Predictions of a model fitted to DFT for possibly hypothetical materials (not calculations).

Calculations on ZrO2 covered by Re3Lu with ML-r²SCAN (remark: a learned potential made the glass) yield a rigid work of separation of 3.7 J m-2. Calculations on the Ga0.375Al0.625Sb/In0.25Al0.25Ga0.5Sb interface grown on Zn0.0625Mg0.9375Se(001) with ML-HSE06 + SOC (remark: this method failed a lab check) yield a barrier height for electrons going from Al0.625Ga0.375Sb to In0.25Al0.25Ga0.5Sb of -0.1 eV. Calculations on a (112) slab of KNa2CuO2 (space group No. 107) (from the bulk band edges) with ML-HSE yield an ionization potential (IP) of 3.3 eV. With ML-r²SCAN, we obtain for Y6Si2O3S (space group C2/m) an intraband plasma frequency of 3.1 eV. Calculations on Ge/Al0.5625Ga0.4375P on GaAs(001) with ML-HSE06 + SOC (remark: this method failed a lab check) yield a barrier height for electrons going from Ge to Al0.5625Ga0.4375P of -0.2 eV. With ML-r2SCAN with HSE06 band edges, we obtain for a Ti2Ga contact to Ga2AsP(001) (remark: this method failed a lab check) a Schottky barrier height for electrons of 0.9 eV. With an ML model of a dielectric-dependent hybrid + SOC, we obtain for the β-AlGa0.75In0.25O3/β-Al1.5In0.25Ga0.25O3 interface grown on β-Al0.5In0.25Ga1.25O3(−201) (remark: this method failed a lab check) a barrier height for electrons going from β-AlIn0.25Ga0.75O3 to β-Al1.5In0.25Ga0.25O3 of 0.4 eV. Calculations on LaSc2Zn3Cu3S9 (space group No. 9) with ML-HSE yield a high-frequency dielectric constant ε_∞ of 6.4. With ML-r²SCAN, we obtain for AlZn on amorphous HfO2 (remark: a learned potential made the glass) a rigid work of separation of 1.9 J m-2. With ML-r²SCAN, we obtain for La2Cu9Ti8Ru4O36 (space group No. 71) an elastic shear modulus of 104 GPa. With ML-r²SCAN, we obtain for a neutral missing oxygen atom in SrCa(SO4)2 (space group No. 38) (O-rich conditions) a formation enthalpy of 2.9 eV. With ML-r²SCAN, we obtain for Zr15.8Nb11.3Lu5.2O67.7 glass (remark: a learned potential made the glass) a static dielectric constant of 22. With ML-r²SCAN, we obtain for Ho2SiO5 (space group P21/c) a static relative permittivity of 13. Calculations on ZnInAlSe3S (space group No. 1) with ML-HSE yield a high-frequency dielectric constant ε_∞ of 5.7. Calculations on (Ti0.66Hf0.19Zr0.15)O2 glass with ML-r2SCAN+rVV10 (remark: a learned potential made the glass) yield a Young's modulus (Y) of 132 GPa. With ML-r²SCAN, we obtain for a neutral missing manganese atom in YMnFe4Ge3 (space group No. 8) (Mn-rich conditions) a formation enthalpy of 0.8 eV. With ML-r2SCAN+rVV10 with HSE06 band edges, we obtain for a tellurium-on-cadmium antisite in BaCd2Te3 (space group No. 36) (remark: further charges may be stable) a (+/0) donor level above the valence band of 0.5 eV. With ML-r²SCAN, we obtain for Dy2Hf2ZrPdC2 (space group P-3m1) an intraband plasma frequency of 2.8 eV. With ML-r²SCAN, we obtain for the (110) surface of Ta3Mn2Rh (space group P4/mmm) a work function of 4.6 eV. Calculations on cubic RbF(100) grown on cubic Ge(110) with ML-r2SCAN+rVV10 with HSE06 band edges yield a barrier height for holes going from RbF to Ge of -3.9 eV. With an ML model of a learned potential, we obtain for arsenic-antimony-sulfur glass (28 at.% As, 21 at.% Sb and 51 at.% S) a dens. of 3.7 g/cc. Calculations on the (10-1) surface of Ni6Sn3Sb3Ru2 (space group C2) with ML-r²SCAN yield a surface energy of 1.3 J m-2. With ML-r2SCAN+rVV10, we obtain for Rh(001) on TiAl-ended Ti3AlC(111) (antiperovskite structure) (remark: this method failed a lab check) an interfacial work of separation of 6.3 J m-2. Calculations on β-Sc2O3/β-In0.25Ga1.75O3 on β-Ga2O3(−201) with an ML model of a dielectric-dependent hybrid + SOC (remark: this method failed a lab check) yield a barrier height for holes going from β-Sc2O3 to β-In0.25Ga1.75O3 of -0.1 eV. Calculations on the (10-1) surface of Y5Fe2PdSe7 (space group C2/m) with ML-r2SCAN+rVV10 yield a surface energy of 0.7 J m-2. Calculations on cubic Cs(110)/orthorhombic ZrO2(110) with ML-r2SCAN+rVV10 (remark: this method failed a lab check) yield an interfacial work of separation of 0.6 J m-2. With ML-HSE, we obtain for a (21-31) slab of SnCo2(PO4)2 (space group No. 148) (from the bulk band edges) an ionization potential (IP) of 7.4 eV. With ML-r²SCAN, we obtain for Be2Al3As3Te2 (space group R3m) a mean linear CTE at 300 K of 6 ppm/K. With ML-r²SCAN, we obtain for Pd2AlH2 (space group I4/mmm) an estimated band gap E_g of 0.0 eV. Calculations on the In0.5Al0.0625Ga0.4375As/MgTe0.5625S0.4375 interface grown on InAs0.25P0.75(001) with ML-HSE06 + SOC (remark: this method failed a lab check) yield a barrier height for electrons going from In0.5Al0.0625Ga0.4375As to MgS0.4375Te0.5625 of 1.3 eV. With ML-r2SCAN+rVV10, we obtain for cubic Sr3BiN(110)/cubic BeSe(110) (remark: this method failed a lab check) an interfacial work of separation of 0.4 J m-2. With ML-r²SCAN, we obtain for In2N (space group No. 136) an E_f of 0.1 eV/atom.